Estimates from a network trained on simulations for materials that may not exist

When Be[B(OH)4]Cl in P4/n, No. 85 is calculated with ML-r²SCAN, the mean phonon frequency is 995 cm-1. When CrAsFe2 in Immm, No. 71 is calculated with ML-r²SCAN, the interband ε2 (1.5 eV) is 26.9. We ran ML-HSE on Sr6MoBr10 in P-1 and found that its predicted least direct gap is 1.85 eV. We ran ML-r2SCAN+rVV10 shifted to the HSE06 gap on Cs2NbI5Cl in I4mm, No. 107 and found that its birefringence at 589 nm is 0.111. We ran ML-r²SCAN on SrCuZn in Imma, No. 74 and found that its states at Fermi level is 0.565 per eV per atom. When ZrCu in R-3m, No. 166 is calculated with ML-r²SCAN, the permittivity at 633 nm (ε2) is 22.3. When KBaTaO4 in I4mm is calculated with ML-r2SCAN shifted to the HSE06 gap, the refractive index at 589 nm (across c) is 1.97. We ran ML-r2SCAN+rVV10 on GeAlP in P21, No. 4 and found that its elastic constant (C13) is 40 GPa. We ran ML-r²SCAN on ZnPt9Ge2 in P-3m1 and found that its elastic constant (C33) is 314 GPa. We ran ML-r2SCAN+rVV10 on AlRh2Cr6 in P-31m and found that its least unscreened plasma energy over polarisations is 1.99 eV. When Pt5O2(PO4)2 in P-1 is calculated with ML-r²SCAN, the vibrational free energy (50 K) is 79.0 meV/atom. When Cu2RhO4 in I41/a, No. 88 is calculated with ML-r²SCAN, the refractive index is 4.00.